Machine-learning estimates, not calculations

According to ML-predicted HSE06, N on Al's site next to interstitial Co in wurtzite AlN (P63mc) has a binding energy (positive = bound) for E$_F$ at the CBM of 3.54 eV.